Al(SeO3)F (space group P21/c) was studied in ML-r²SCAN+U (remark: without LO-TO splitting), where its top zone-centre optical mode equals 886 cm^-1.
Within ML-DFT-HSE06, a native copper interstitial (Cu_i) in trigonal CuCd4O5 (space group P3m1, no. 156) (remark: further charges may be stable) is found to have an ε(+1/0) − Ev of 0.93 eV.
cubic FrMnF3 (space group Pm-3m, no. 221) was studied in ML-r²SCAN+U, where its shear modulus equals 33.0 GPa.
SrCa6ScGaB6O20 (space group Cc) was studied in ML-DFT-r2SCAN, where its static relative permittivity equals 11.1.
Within ML-r²SCAN with HSE06 band edges, the nitrogen vacancy (VN) in monoclinic K2Ni(CN)4 (space group P2_1/c, no. 14) (remark: further charges may be stable) is found to have an ε(+1/0) − Ev of 1.83 eV.
the hexagonal Sc4P6PtRh7(10-11) surface (space group P6_3mc, no. 186) was studied in ML-DFT-r2SCAN, where its specific surface energy equals 1.55 J m⁻².
Within ML-DFT-r2SCAN, trigonal BeMg5As4 (space group P-3m1, no. 164) is found to have an average lattice thermal conductivity κL at 300 K without isotope scattering (Boltzmann transport equation, r2SCAN) of 2.13 W/mK.
Within ML-r²SCAN+D4, Tb2PBr2 (space group R-3m) is found to have a ΔEf of -2.06 eV/atom.
Within ML-DFT-r2SCAN, orthorhombic Sr2Y2O5 (space group Cmcm, no. 63) is found to have a compression modulus of 113 GPa.
non-crystalline Hf-Mg-Al-Ti-O (cation ratio Hf:Mg:Al:Ti = 40:27:25:8) was studied in ML-r²SCAN+rVV10 (remark: a learned potential made the glass), where its E-modulus equals 141 GPa.
Within ML-DFT-r2SCAN, Cd3Mn on amorphous ZrO2 (remark: a learned potential made the glass) is found to have an unrelaxed work of separation of 0.59 J m⁻².
Within ML-DFT-r2SCAN, trigonal Ti3SnCN (space group P-3m1, no. 164) is found to have an estimated Eg of 0.00 eV.
the LaxBi1−xAlO3 (x = 0.5)/sodium antimonate interface, coherently strained to (001)-oriented SrGeO3 was studied in an ML model of a dielectric-dependent hybrid + spin-orbit coupling (remark: this method failed a lab check), where its CBM of NaSbO3 relative to La0.5Bi0.5AlO3 equals -1.51 eV.
Within ML-r²SCAN+rVV10 with HSE06 band edges, the platinum (110)/calcium bromide (010) interface (remark: this method failed a lab check) is found to have an n-type SBH of 3.39 eV.
Within ML-DFT-r2SCAN, tetragonal Ho2Ge3AlSi4 (space group P-4m2, no. 115) is found to have a plasma energy of 5.22 eV.
The (101) surface of Fe6NiAu (space group P4/mmm) was studied in ML-DFT-r2SCAN, where its specific surface energy equals 2.16 J m⁻².
non-crystalline Si-Mg-Sc-O (cation ratio Si:Mg:Sc = 69:23:8) was studied in ML-DFT-r2SCAN (remark: a learned potential made the glass), where its formation energy E_f equals -2.97 eV/atom.
rhombohedral KLiFe2O4 (space group R-3m, no. 166) was studied in ML-DFT-HSE06, where its estimated Eg equals 3.26 eV.
Within ML-r²SCAN+rVV10, amorphous Si46Al29Ca25 oxynitride with 28% N (remark: a learned potential made the glass) is found to have an E-modulus of 114 GPa.
rhombohedral Th3In2Hg2 (space group R-3m, no. 166) was studied in ML-r²SCAN, quasi-harmonic to first order, where its αV/3 at 300 K (r2SCAN) equals 12.3 ppm/°C.
orthorhombic BeCd2Hg2Te5 (space group Cmc2_1, no. 36) was studied in ML-HSEsol, where its static relative permittivity equals 12.9.
monoclinic Ag2Cd3P10 (space group Cm, no. 8) was studied in ML-DFT-r2SCAN, where its average lattice thermal conductivity κL at 300 K without isotope scattering (Boltzmann transport equation, r2SCAN) equals 1.50 W/mK.
Mg on Al's site in Ga2Al2As2O9 (space group Pbam) was studied in ML-r²SCAN with HSE06 band edges (remark: further charges may be stable), where its ε(0/-1) − Ev equals 1.35 eV.
cubic TiIn3 (space group Pm-3m, no. 221) was studied in ML-DFT-r2SCAN, where its αV/3 at 300 K equals 17.2 ppm/°C.
Within ML-DFT-PBEsol, trigonal Mg7Sc14Zn6 (space group P-3m1, no. 164) is found to have a shear modulus of 31.3 GPa.
Within ML-DFT-r2SCAN, AuAsMoO6 (space group Pnma) is found to have an estimated Eg of 1.23 eV.
Within ML-DFT-HSE06, the cubic Fr2CsSm3Eu6F30(111) surface (space group Fm-3m, no. 225) (from the bulk band edges) (remark: 4f levels left out) is found to have an ionization potential (IP) of 8.78 eV.
monoclinic Y2Hf2Ti3Fe20Mo3 (space group P2/m, no. 10) was studied in ML-DFT-r2SCAN, where its compression modulus equals 141 GPa.
Within ML-DFT-r2SCAN, the Al–In antisite pair in cubic InAl3As4 (space group P-43m, no. 215) (charge: 0) is found to have an E_f (close antisite pair) of -0.10 eV.
Within ML-DFT-r2SCAN, the Ni–Co antisite pair in tetragonal NiCo (space group P4/mmm, no. 123) (charge: 0) is found to have an E_f (close antisite pair) of 0.12 eV.
Within ML-DFT-r2SCAN, tetragonal LuAu4 (space group I4/mmm, no. 139) is found to have an estimated Eg of 0.00 eV.
Within ML-r²SCAN+rVV10, Cs2Li2TePo (space group P4mm) is found to have an estimated Eg of 2.24 eV.